Surrogate-model predictions

La2TiO5(001) grown on BP(110) by ML-estimated r2SCAN+rVV10 -> interface separation energy 1.1 J/m2
SrF2(110)/Mo(110) interface by ML-estimated r2SCAN+rVV10 (remark: this method failed a lab check: a work of adhesion's change between two substrates) -> work of interfacial separation per unit area 0.5 J/m2